ML-HSE06 gives non-crystalline (Al$_2$O$_3$)$_{0.308}$(SiO$_2$)$_{0.462}$(Ta$_2$O$_5$)$_{0.123}$(Y$_2$O$_3$)$_{0.108}$ (remark: a learned potential made the glass) an estimated E$_{gap}$ (incl. tail states) of 5.3 eV.
ML-r²SCAN gives molybdenum containing dissolved antimony at 700 kelvin a ΔG$_{seg}$ (bulk → GB) of -1.1 eV.